Machine-learning estimates, not calculations

| Crystal | Theory | Remark | Work of separation [J/m^2] |
|---|---|---|---|
| Cu6Sn5(001) on NiAl(111) | estimated r2SCAN+rVV10 | - | 2.97 |
| P42/mnm CoGa3(111) on P6322 Ni3N(0001) | estimated r2SCAN+rVV10 | - | 3.41 |
| ScB2(11-20) on Pd7Se4(010) | estimated r2SCAN+rVV10 | - | 3.94 |
| I4/mmm Cs2HgO2(001) on Pnnm In4Te3(010) | estimated r2SCAN+rVV10 | - | 0.34 |
| NdGa2(0001) on Ta2Te3(20-1) | estimated r2SCAN+rVV10 | - | 1.53 |
| Mo2N(100) on Cs2Se3(010) | estimated r2SCAN+rVV10 | this method failed a lab check: work of separation | 1.3 |
| SmRh(110) on Ca3SiO(100) | estimated r2SCAN+rVV10 | this method failed a lab check: work of separation | 1.31 |
| TaRu(101) on ScRh3(111) | estimated r2SCAN+rVV10 | - | 4.64 |
| PaN(111) on Ta2AlC(0001) | estimated r2SCAN+rVV10 | - | 4.32 |
| In(101) on Mo2B(101) | estimated r2SCAN+rVV10 | this method has passed no lab check, and failed one on pairs that react | 2.69 |
| I4/mmm TiGa3(001) on Cmc21 Ca3Ti2O7(100) | estimated r2SCAN+rVV10 | this method failed a lab check: work of separation | 2.14 |
| ZrAl3(001) on YPd3(110) | estimated r2SCAN+rVV10 | - | 3.94 |
| Ta2C(10-10) on TaN(11-20) [P-62m] | estimated r2SCAN+rVV10 | - | 4.49 |
| P42/mnm CoF2(100) on Pnma YScO3(100) | estimated r2SCAN+rVV10 | - | 1.69 |
| Pd2B(110) on A15 W(111) | estimated r2SCAN+rVV10 | - | 4.32 |
| Pm-3m HoTl(110) on P2/c GdTaO4(001) | estimated r2SCAN+rVV10 | this method failed a lab check: work of separation | 1.59 |